ML-DFT-r2SCAN predicts that the (11-23) surface of RbSb(SO4)2 (R32) (from the bulk band edges) has an ionization potential of 7.13 eV. ML-DFT-r2SCAN predicts that a (0001)-oriented surface of hexagonal Sr$_4$VSiN$_5$ (P6$_5$22) (from the bulk band edges) has an ionization potential of 2.91 eV. ML-DFT-HSE06 predicts that a (010)-oriented surface of orthorhombic cesium tetrafluoroarsenite (CsAsF$_4$) (Pbam) (from the bulk band edges) has an ionization potential of 7.67 eV. ML-r²SCAN+U predicts that the (011) surface of SnMgHg2F8 (P2/m) (from the bulk band edges) has an ionization potential of 7.62 eV. ML-DFT-HSE06 predicts that a (201)-oriented surface of monoclinic lanthanum cobalt manganese oxide (La$_2$CoMnO$_6$) (C2/m) (from the bulk band edges) has an ionization potential of 5.16 eV. ML-DFT-HSE06 predicts that a (001)-oriented surface of monoclinic SrCa$_2$YZrVO$_9$ (C2/m) (from the bulk band edges) has an ionization potential of 5.30 eV. ML-r²SCAN+U gives a (001)-oriented surface of beta-copper(II) pyroarsenate (from the bulk band edges) an ionization potential of 7.63 eV. ML-DFT-r2SCAN predicts that a (100)-oriented surface of tetragonal In$_2$GaP$_3$ (indium gallium phosphide) (I-4m2) (from the bulk band edges) has an ionization potential of 5.32 eV. ML-DFT-HSE06 gives the (10-1) surface of Be5Si2N6 (C2/c) (from the bulk band edges) an ionization potential of 6.28 eV. ML-r²SCAN+U gives the (100) surface of TmTi2O5 (Pbam) (from the bulk band edges) (remark: 4f levels left out) an ionization potential of 3.59 eV. ML-DFT-HSE06 predicts that a (010)-oriented surface of monoclinic Hf(AsO$_4$)F (C2/m) (from the bulk band edges) has an ionization potential of 10.23 eV. ML-DFT-r2SCAN predicts that a (110)-oriented surface of cubic LiCaIrH$_6$ (lithium calcium iridium hydride) (F-43m) (from the bulk band edges) has an ionization potential of 6.45 eV. ML-DFT-r2SCAN predicts that a (110)-oriented surface of tetragonal ordered Sn$_{0.25}$Ge$_{0.5}$Si$_{0.25}$ (I-42d) (from the bulk band edges) has an ionization potential of 4.76 eV. ML-r²SCAN+rVV10 predicts that a (010)-oriented surface of orthorhombic TlAgZn$_2$As$_2$Se$_6$ (I222) (from the bulk band edges) has an ionization potential of 5.67 eV. ML-DFT-HSE06 gives the (100) surface of NiN2O6·4H2O (C2/c) (from the bulk band edges) an ionization potential of 7.92 eV. ML-DFT-HSE06 predicts that a (001)-oriented surface of triclinic HgKCoTe$_3$ (mercury potassium cobalt telluride) (P1) (from the bulk band edges) has an ionization potential of 4.69 eV.